Properties predicted by machine learning for real and hypothetical materials

We ran ML-r²SCAN+U and HSE06 on K2Ni2Si2O7 in C2/m, #12 and found that its optical permittivity ε_opt is 2.74.
We ran ML-r²SCAN and r²SCAN+rVV10 on H25C29S3N7 in C2, #5 and found that its optical permittivity ε_opt is 3.14.
When CaIn2Se4 in Cccm, #66 is calculated with ML-r²SCAN and r²SCAN+rVV10, the optical permittivity ε_opt is 6.70.
We ran ML-HSE06 on Ti6CrBiClO7F15 in P-1, #2 and found that its optical permittivity ε_opt is 3.35.
When YAu3S3 in R-3c, #167 is calculated with ML-HSE06, the optical permittivity ε_opt is 6.62.
We ran ML-r2SCAN on ordered Sn0.5Ge0.5SeF in Cmce, #64 and found that its high-frequency dielectric constant ε_∞ (r2SCAN) is 5.66.
We ran ML-r2SCAN on Li2Te4O9 in P-1, #2 and found that its high-frequency dielectric constant ε_∞ (r2SCAN) is 4.04.
We ran ML-HSE06 on Ba2BTaO6 in P4/mmm, #123 and found that its optical permittivity ε_opt is 4.03.
We ran ML-HSE06 on Ca2Nb3O8 in C2/m, #12 and found that its optical permittivity ε_opt is 4.89.
We ran ML-HSE06 on ordered Zn0.5Mg0.5Te in I-42d, #122 and found that its optical permittivity ε_opt is 6.04.
We ran ML-HSE06 on BiGaCrO6 in P42nm, #102 and found that its optical permittivity ε_opt is 5.93.
We ran ML-r2SCAN on AgPbAsS3 in Cmc21, #36 and found that its high-frequency dielectric constant ε_∞ (r2SCAN) is 8.8.